Estimates from a network trained on simulations for known or invented materials (not first-principles results).

Q: What does ML-r2SCAN+U, with HSE06's ε∞ give for spessartine garnet Al2Mn3Si3O12?
A: The static permittivity is 12.2.

Q: What does ML-DFT-r2SCAN give for SnCd2GeAs4 (I-4)?
A: The static permittivity is 17.9.

Q: What does ML-DFT-r2SCAN give for NaK2Br3O6 (P21/c)?
A: The static permittivity is 6.6.

Q: What does ML-DFT-r2SCAN give for Sc3Se4Cl (P21/m)?
A: The static permittivity is 17.7.

Q: What does ML-DFT-r2SCAN give for InAlHfSr2C2O11 (P21/c)?
A: The static permittivity is 12.1.

Q: What does ML-DFT-r2SCAN give for LiI (P63mc)?
A: The static permittivity is 4.91.

Task: estimate the ML-r2SCAN+rVV10 and PBEsol+U result for Zn2YNaTe4 (C2/m).
Answer: static permittivity 14.4

Task: estimate the ML-r2SCAN and r2SCAN+rVV10 result for SSbOF9 (P21/c).
Answer: static permittivity 3.73